Estimated by a model fitted to DFT

## R-3m Bi(0001) on P63/mmc C(0001)
ML-r2SCAN+rVV10 results
work per unit area to separate the interface into two free surfaces: 0.3 J/m^2

## Cd (10-10) deposited on Na2PtO2 (001)
ML-r2SCAN+rVV10 results
remark: this method failed a lab check: work of separation
work per unit area to separate the interface into two free surfaces: 0.7 J/m^2

## KNdS2 (0001) deposited on Na2Se (111)
ML-r2SCAN+rVV10 results
work per unit area to separate the interface into two free surfaces: 0.5 J/m^2

## SrTe (100) deposited on PbS (100)
ML-r2SCAN+rVV10 results
work per unit area to separate the interface into two free surfaces: 0.4 J/m^2